Surrogate-model predictions for materials that may not exist (not first-principles results)

formula	space group	functional	static relative permittivity
rhombohedral InSbO₃	R-3	ML-r2SCAN	9.1
triclinic Li₂FeAg₂BiF₁₀	P-1	ML-r²SCAN+U and HSE06	9.8
monoclinic Ba₄Ca₂Mo₂S₃O₉	Cm	ML-r2SCAN	17.7
rhombohedral KPd₂S₃	R-3m	ML-r2SCAN	11.4
orthorhombic SrHgO₂	Pna2₁	ML-r2SCAN	8.5
monoclinic Tl₃Sc₅O₁₂	Pm	ML-r²SCANh	22.3
monoclinic RbAlSnF₆	Cm	ML-r²SCAN and r²SCAN+rVV10	12.1
hexagonal boron diselenide	P-6m2	ML-r²SCAN and r²SCAN+rVV10	5.81
Sr4La2Be2V2GeO15	P21/c	ML-r²SCAN+U and HSE06	23.6
orthorhombic LiTb₂Y₂Ag₃Te₈	Pmn2₁	ML-r²SCAN and r²SCAN+rVV10	15.8
orthorhombic Na₁₀SiGe₂As₆P	Cmmm	ML-HSE06	13.8
cubic Mg₃CdTe₄	P-43m	ML-r2SCAN	8.0